Rough figures, taken from calculations and perturbed at random

Formula; Space group; System; Functional; Remark; Binding energy E_b (C_{O}^{+6} + La_{Zr}^{-1} ⇌ (C_{O}-La_{Zr})^{+5}, energy released on pairing) [eV]
monoclinic ZrO2; P21/c; C on O's site next to La on Zr's site; approximate HSE06; "the host may rearrange around C_O–La_Zr(+5); C_O–La_Zr(+5) may not be converged; C_O(+6) may not be converged"; 1.05